Estimated by a model fitted to DFT

Within ML-r2SCAN+rVV10, a CoSi(110) (P2_13)/LiRhO2(10-14) (R-3m) junction (remark: this method failed a lab check: work of separation) is found to have a work of separation of 2.26 J/m².

Within ML-r2SCAN+rVV10, a Co(111) (Fm-3m)/BiO2(111) (C2/c) junction (remark: this method failed a lab check: work of separation) is found to have a work of separation of 3.81 J/m².

Within ML-r2SCAN+rVV10, a Ni3Si(110) (Pm-3m)/LaBO3(101) (Pnma) junction (remark: this method failed a lab check: work of separation) is found to have a work of separation of 1.53 J/m².

a TiN(100) (Fm-3m)/Cu2GeTe3(010) (Imm2) junction was studied in ML-r2SCAN+rVV10, where its work of separation equals 0.7 J/m².

a PtCoO2(01-12) (R-3m)/Cs2HgO2(110) (I4/mmm) junction was studied in ML-r2SCAN+rVV10 (remark: this method failed a lab check: work of separation), where its work of separation equals 0.84 J/m².

a NiCl2(0001) (R-3m)/ScAlN2(100) (Pmc2_1) [wurtzite (11-20)] junction was studied in ML-r2SCAN+rVV10, where its work of separation equals 0.5 J/m².

a CoSi2(111) (Fm-3m)/Na2PtO2(010) (Immm) junction was studied in ML-r2SCAN+rVV10 (remark: this method failed a lab check: work of separation), where its work of separation equals 1.41 J/m².

Within ML-r2SCAN+rVV10, P63/mmc Nd(0001) on P-3m1 Ta2C(01-11) is found to have a work of separation of 2.74 J/m².

a Ca3SiO(110) (Pnma)/GaN(0001)A (P6_3mc) junction was studied in ML-r2SCAN+rVV10, where its work of separation equals 2.74 J/m².

a NbN(100) (Fm-3m)/RuSb2(010) (Pnnm) junction was studied in ML-r2SCAN+rVV10 (remark: this method failed a lab check: work of separation), where its work of separation equals 1.5 J/m².

Within ML-r2SCAN+rVV10, the interface between K(110) and Li2CO3(001) (zabuyelite type) (remark: this method failed a lab check: a work of adhesion's change between two substrates) is found to have a work of separation of 0.5 J/m².

Within ML-r2SCAN+rVV10, a BiOI(001) (P4/nmm)/Sb2Se3(101) (Pnma) junction is found to have a work of separation of 0.17 J/m².

a LuRh2(100) (Fd-3m)/Cu2SnTe3(101) (Imm2) junction was studied in ML-r2SCAN+rVV10, where its work of separation equals 2.46 J/m².

Within ML-r2SCAN+rVV10, a Pt(100) (Fm-3m)/Cu2HgSiSe4(010) (Pmn2_1) junction (remark: this method failed a lab check: work of separation) is found to have a work of separation of 1.96 J/m².

a ZrTe3(001) (P2_1/m)/RbTmS2(10-14) (R-3m) junction was studied in ML-r2SCAN+rVV10 (remark: this method failed a lab check: work of separation), where its work of separation equals 0.37 J/m².

Within ML-r2SCAN+rVV10, the interface between Au(001) and TiO2(001) (brookite structure) (remark: this method failed a lab check: a work of adhesion's change between two substrates) is found to have a work of separation of 0.65 J/m².

Within ML-r2SCAN+rVV10, a V3Sb(111) (Pm-3n)/Bi2Se3(0001) (R-3m) junction (remark: this method failed a lab check: work of separation) is found to have a work of separation of 2.4 J/m².

CuAu(101) on La2SiO5(−101) (X1 oxyorthosilicate structure) was studied in ML-r2SCAN+rVV10 (remark: this method failed a lab check: a work of adhesion's change between two substrates), where its work of separation equals 0.93 J/m².

a Ni3Si(100) (Pm-3m)/InNbO4(11-1) (P2/c) junction was studied in ML-r2SCAN+rVV10 (remark: this method failed a lab check: work of separation), where its work of separation equals 1.98 J/m².

a NbRu(111) (P4/mmm)/BaNiF6(11-20) (R-3m) junction was studied in ML-r2SCAN+rVV10 (remark: this method failed a lab check: work of separation), where its work of separation equals 3.58 J/m².

Be(0001) on N-ended Ti3AlN(111) (antiperovskite structure) was studied in ML-r2SCAN+rVV10 (remark: this method has passed no lab check, and failed one on pairs that react), where its work of separation equals 3.23 J/m².

Within ML-r2SCAN+rVV10, a LaPd3(110) (Pm-3m)/CuAlO2(01-12) (R-3m) junction (remark: this method failed a lab check: work of separation) is found to have a work of separation of 1.67 J/m².

Within ML-r2SCAN+rVV10, P63/mmc LiO(0001) on P63mc BeO(0001)B is found to have a work of separation of 1.64 J/m².

Within ML-r2SCAN+rVV10, a LaVO4(001) (P2_1/c)/SrZrN2(10-14) (R-3m) junction is found to have a work of separation of 1.07 J/m².